Approximate values from a learned model (not first-principles results):

Task: estimate the ML-r2SCAN+rVV10 result for the NiB (010) (Cmcm)/NaHoS2 (0001) (R-3m) interface (remark: this method failed a lab check).
Answer: work of separation (WoS) 0.43 J m⁻²

Task: estimate the ML-r2SCAN result for a dilute Ga solute in Hf in P6_3/mmc, no. 194.
Answer: E_sol relative to the pure solute element -0.61 eV

Task: estimate the ML-r2SCAN on a learned potential's paths result for migration of the copper vacancy in Cu3Nb2O8 in P-1, no. 2 (ion charge: 2, path: the easiest).
Answer: migration barrier 0.95 eV

Task: estimate the ML-HSE06 result for Hf2Te6V in C2/m, no. 12.
Answer: predicted energy gap 0.00 eV